Estimated by a model fitted to DFT

Within ML-predicted r2SCAN+rVV10, the tetragonal CuAlS2(110)/t-HfO2(001) interface is found to have a work of separation (WoS) of 1.3 J m⁻².
Within ML-predicted r2SCAN+rVV10, the tetragonal Nb3B2(100)/tetragonal InGaSb2(001) [zincblende (100)] interface (remark: this method failed a lab check: work of separation) is found to have a work of separation (WoS) of 2.7 J m⁻².
Within ML-predicted r2SCAN+rVV10, the orthorhombic PtGe(011)/hexagonal CdSe(10-10) interface (remark: this method failed a lab check: work of separation) is found to have a work of separation (WoS) of 0.7 J m⁻².
the MAX-phase Ti2GaN(0001)/tetragonal MoO2(100) interface was studied in ML-predicted r2SCAN+rVV10, where its work of separation (WoS) equals 4.7 J m⁻².
the cubic Co2MnGa(110)/orthorhombic FeSe2(101) interface was studied in ML-predicted r2SCAN+rVV10 (remark: this method failed a lab check: work of separation), where its work of separation (WoS) equals 2.1 J m⁻².
Within ML-predicted r2SCAN+rVV10, the hexagonal Ru7B3(0001)/tetragonal Cr5B3(112) interface is found to have a work of separation (WoS) of 5.8 J m⁻².
Within ML-predicted r2SCAN+rVV10, P63/mmc RhTe(10-10) on Pm-3m Ca3SnO(100) (remark: this method failed a lab check: work of separation) is found to have a work of separation (WoS) of 1.1 J m⁻².
Within ML-predicted r2SCAN+rVV10, Pnma MoGe2(001) on P63/mmc Tc(0001) is found to have a work of separation (WoS) of 3.9 J m⁻².